Output of a DFT surrogate for materials that may not exist

When the (001) surface of CuNiB4O8 [Cmm2] is calculated with ML-BEEF-vdW, on RPBE's structures, the adsorption energy ΔE_ads of CH3 calculated with the BEEF-vdW functional is 0.32 eV.

When the (101) surface of FeIn2 [I4/mcm] is calculated with ML-RPBE, the RPBE adsorption energy of CO is -1.16 eV.

When the (010) surface of OsMo7S16 [Amm2] is calculated with an ML model of the study of adsorption in HSE06+D4 (starting from r2SCAN's structures), the CO adsorption energy (HSE06+D4) is -1.08 eV.

When the (112) surface of Te3Se [Cmcm] is calculated with ML-r²SCAN, the adsorption energy of CO calculated with the r²SCAN functional is -0.10 eV.

We ran ML-RPBE on the (010) surface of La5Pd5Cu2Au8 [P2/c] and found that its DFT (RPBE) adsorption energy for H* is -0.23 eV.

We ran ML-RPBE on the (111) surface of Pm3TlC [Pm-3m] and found that its DFT (RPBE) adsorption energy for N* is -1.63 eV.

We ran ML-RPBE on the (110) surface of Pt2PAl [Fm-3m] and found that its DFT (RPBE) adsorption energy for H* is -0.17 eV.

We ran ML-RPBE on the (20-21) surface of Ba2La2MgRu [P-62m] and found that its DFT (RPBE) adsorption energy for H* is -0.64 eV.

We ran ML-RPBE on the (21-30) surface of Th7Ru3 [P63mc] and found that its DFT (RPBE) adsorption energy for N* is -2.53 eV.

We ran an ML model of the study of adsorption in HSE06+D4 (starting from r2SCAN's structures) on the (100) surface of GaCd3 [Pm-3m] and found that its energy of adsorption of oxygen from D4-corrected HSE06 is 0.72 eV.

When the (10-10) surface of BaFe2Al3 [P6/mmm] is calculated with an ML model of the study of adsorption in HSE06 (starting from r2SCAN's structures), the energy of hydrogen adsorption with the Heyd–Scuseria–Ernzerhof (HSE06) functional is -0.61 eV.

We ran an ML model of the study of adsorption in HSE06+D4 (starting from r2SCAN+rVV10's structures) on the (1-12) surface of Rb2NiSe3 [P-1] and found that its energy of adsorption of sulfur from D4-corrected HSE06 is 0.13 eV.

When the (11-20) surface of YAgPt2RhSe [P3m1] is calculated with an ML model of the study of adsorption in HSE06 (starting from r2SCAN's structures), the energy of adsorption of CO from the Heyd–Scuseria–Ernzerhof (HSE06) functional is -2.15 eV.

We ran ML-RPBE on the (010) surface of Co4Si3Te5 [Pca21] and found that its RPBE adsorption energy of OH is 0.44 eV.

When the (001) surface of CuGeAsTe [C2/m] is calculated with ML-RPBE, the RPBE adsorption energy of HCOO is -0.44 eV.

We ran ML-RPBE on the (0001) surface of PdGe3Br4 [P3m1] and found that its RPBE adsorption energy of CO is 0.02 eV.